Estimates from a network trained on simulations for known or invented materials (not first-principles results)

crystal & space group & functional & result \\
\hline
GaPt$_5$Sc & P4/mmm & ML-DFT-r2SCAN & room-temperature resistivity 15.9 micro-ohm cm \\
Al$_2$Li$_2$Se$_6$SnZn & P$\bar{1}$ & ML-r2SCAN+rVV10 & shear modulus μ 17.0 GPa \\